Rough figures, taken from calculations and perturbed at random

Formula; Space group; System; Functional; Remark; Result
wurtzite GaN; -; (Li_Ga–O_N) defect complex; approximate HSE06; -; binding energy (positive if they attract) (Li_Ga(-2) + O_N(+1) → Li_Ga–O_N(-1)) 1.6 eV
beta-Si3N4; P63/m; Si on N's site next to a vacancy of N; approximate HSE06; -; transition level above valence band (-2/-3) 5.85 eV
sapphire (Al2O3); -; (Cl_O–Si_Al) defect complex; approximate HSE06; -; binding energy (positive if they attract) (between neutral defects) 3.57 eV
4H-SiC; -; (Ge_Si–Sc_Si) defect complex; approximate HSE06; -; transition level below conduction band (0/-1) 2.86 eV
rutile GeO2; #136; (V_Ge–H_i) defect complex; approximate HSE06; "v_Ge–H_i can rearrange into a lower defect; v_Ge(-4) may not be converged; v_Ge can rearrange into a lower defect"; binding energy (positive if they attract) (v_Ge(-4) + H_i(+1) → v_Ge–H_i(-3)) 3.67 eV
monoclinic HfO2; P21/c; S on O's site next to Sc on Hf's site; approximate HSE06; a level of S_O–Sc_Hf may be missing; binding energy (positive if they attract) (between neutral defects) 1.19 eV
cubic Y2O3; -; (Si_Y–Zr_Y) defect complex; approximate HSE06; -; binding energy (positive if they attract) (Si_Y(-1) + Zr_Y(+1) → Si_Y–Zr_Y(0)) 0.41 eV
B3 AlAs; -; (Be_Al–Te_As) defect complex; approximate HSE06; -; binding energy (positive if they attract) (Fermi level at the conduction band's bottom) 1 eV
zinc-blende ZnSe; F-43m; Cl on Se's site next to In on Zn's site; approximate HSE06; -; binding energy (positive if they attract) (Cl_Se(+1) + In_Zn(+1) → Cl_Se–In_Zn(+2)) -0.76 eV
C; Fd-3m; Al on C's site; approximate HSE06; -; transition level above valence band (0/-1) 1.51 eV
zinc-blende ZnS; -; N diffusing interstitially, +1 charge state, unpaired electrons: 2; approximate r2SCAN; "If the spin changes on the way, to 0 unpaired electrons, the barrier in r2SCAN could be as low as 1.32 eV; If the spin changes on the way, to 0 unpaired electrons, the barrier in HSE06 could be as low as 1.35 eV; In r2SCAN, in the smaller cell, this record's own spin lies at only 1.59 eV at the highest saddle of the path with 0 unpaired electrons"; migration barrier (in all three dimensions) 1.59 eV
diamond cubic Si; -; (Se_Si–Se_Si) defect complex; approximate HSE06; -; transition level above valence band (+1/0) 0.97 eV
m-ZrO2; -; (Ge_Zr–Ti_Zr) defect complex; approximate HSE06; -; transition level above valence band (+1/0) 0.91 eV
wurtzite ZnO; -; (F_O–In_Zn) defect complex; approximate HSE06; -; binding energy (positive if they attract) (Fermi level at the conduction band's bottom) -0.74 eV
rhombohedral LaAlO3; #167; (Mg_Al–Si_Al) defect complex; approximate HSE06; -; transition level above valence band (+2/+1) -0.49 eV
2H-WSe2; -; N_Se center; approximate HSE06; -; transition level above valence band (0/-1) 0.64 eV